Surrogate-model predictions for possibly hypothetical materials (not calculations):

| Formula | Symmetry | Case | Theory | Remark | Transition level above valence band (0/-1) [eV] |
|---|---|---|---|---|---|
| BeCdTe₂ | I4̄2d | cadmium-site lithium (Li_Cd) | ML-DD-RSH-CAM | further charges may be stable | 0.09 |
| MgF₂ (magnesium fluoride) | P4₂/mnm | fluorine-site sulfur (S_F) | ML-r2SCAN with HSE06 band edges | further charges may be stable | 5.78 |
| Pd₄Sb₄Ti₂Zr | I4̄2m | titanium-site rhenium (Re_Ti) | ML-r2SCAN with HSE06 band edges | further charges may be stable | 0.90 |
| La₂Hf₂O₇ (lanthanum hafnium oxide) | C2/m | lanthanum-site yttrium (Y_La) | ML-DD-RSH-CAM | further charges may be stable | 6.99 |